According to ML-r2SCAN, Ti7GeBi7PS16 in R-3m has a predicted band gap of 0.00 eV.
At the ML-HSE06 level, Ni(H2PO2)2 in Pmma shows an electronic permittivity of 2.65.
According to ML-r2SCAN with HSE06 band edges, a F monovacancy in K3Cd2F7 in I4/mmm (in the growth environment that most promotes this defect) (remark: further charges may be stable) has a formation energy with Fermi level in mid gap of -0.13 eV.
At the ML model of a dielectric-dependent hybrid + SOC level, the junction between β-Al1.25In0.5Ga0.25O3 and β-Al0.75In0.5Ga0.75O3, (001) orientation, at the in-plane lattice constant of β-Ga2O3 (remark: this method failed a lab check) shows an electron barrier from the first layer into the second of -0.39 eV.
According to ML-r2SCAN+rVV10, cubic V3Si(110)/cubic MgO(100), fit 2 (remark: this method failed a lab check) has a work of separation of 1.39 J/m².
According to ML-r2SCAN, N12P in Im-3 has a bulk modulus of 13.9 GPa.
At the ML-r2SCAN level, amorphous Co54B36Ga10 (remark: a learned potential made the glass) shows a formation energy of -0.04 eV/atom.
According to an ML model of a learned potential, a-Si–Ta–Mg–O–N (26.6 at.% Si, 7.8 at.% Ta, 2.6 at.% Mg, 38.4 at.% O and 24.6 at.% N) has a density of 3.97 g/cm³.
At the ML-r2SCAN+rVV10 level, Ga2Ge8Te7O7 in P-6m2 shows a bulk modulus of 36.2 GPa.
According to ML-r2SCAN, CaTi4O6(131) surface in C2/m has a surface energy of 1.04 J/m².
According to ML-r2SCAN with HSE06 band edges, InAs(110) covered by Nb3Ga (remark: this method failed a lab check) has an electron barrier of -0.45 eV.
At the ML-r2SCAN with HSE06 band edges level, Pb on Ge's site in RbCdGeAs2 in P-1 (in the growth that favours it most) (remark: further charges may be stable) shows a formation energy with Fermi level in mid gap of 0.50 eV.
At the ML-r2SCAN+rVV10 level, BL AsI3 (remark: this method failed a lab check) shows a work of separation of 0.209 J/m².
According to ML-r2SCAN+rVV10, Be6In3Ga9As16 in Pmmm has a mean electron mass of 0.166 electron masses.
At the ML-HSE06 level, SrY3Rh2O8 in I41 shows a predicted band gap of 0.08 eV.
According to ML-HSE06 + SOC, the junction between GaP0.5625As0.4375 and Zn0.6875Hg0.3125Se, (001) orientation, at the in-plane lattice constant of GaAs (remark: this method failed a lab check) has an electron barrier from the first layer into the second of -0.81 eV.